Properties predicted by machine learning for real and hypothetical materials (not simulated directly)

ML-r2SCAN meta-GGA predicts that B-type diterbium trioxide has a shear modulus G of 69 GPa.

ML-r2SCAN meta-GGA predicts that Pd5Mg4Cr intermetallic (space group P4/mmm) has a shear modulus G of 45.1 GPa.

ML-r²SCAN+rVV10 predicts that La3Ti2Si3Ir3 (space group I-42m) has a shear modulus G of 39.7 GPa.

ML-r²SCAN+U predicts that LiRhW2O8 (space group C2/c) has a shear modulus G of 65 GPa.

ML-r2SCAN meta-GGA predicts that As3ScO6 (space group Ia-3) has a shear modulus G of 28.0 GPa.

ML-r²SCAN+rVV10 predicts that Be3WN4 (space group I-42m) has a shear modulus G of 118 GPa.

ML-r2SCAN meta-GGA predicts that Pd8Bi intermetallic (space group I4/mmm) has a shear modulus G of 34.8 GPa.

ML-r2SCAN meta-GGA gives Ni4Ge4Sn (space group P4/nmm) a shear modulus G of 51 GPa.

ML-r2SCAN meta-GGA predicts that Ho5Si2Sn3Au5 (space group P2/m) has a shear modulus G of 45.0 GPa.

ML-r2SCAN meta-GGA predicts that Rb2NaLiBe2Cl8 (space group P-1) has a shear modulus G of 8.9 GPa.

ML-r2SCAN meta-GGA predicts that LiTl2CrF6 (lithium thallium chromium fluoride) (space group P3m1) has a shear modulus G of 20.7 GPa.

ML-r²SCAN+rVV10 gives Bi2AsS (space group R-3m) a shear modulus G of 15.1 GPa.

ML-r2SCAN meta-GGA gives NaMg2AlSe4 (sodium magnesium aluminum selenide) (space group I-42m) a shear modulus G of 13.9 GPa.

ML-r2SCAN meta-GGA gives TaZr4Pd4P4 (tantalum zirconium palladium phosphide) (space group I4/m) a shear modulus G of 73 GPa.

ML-r2SCAN meta-GGA predicts that Ba13Mg6ZnSn2 intermetallic (space group P3) has a shear modulus G of 8.3 GPa.

ML-r²SCAN+rVV10 predicts that La3GeI3 (space group I4_132) has a shear modulus G of 18.7 GPa.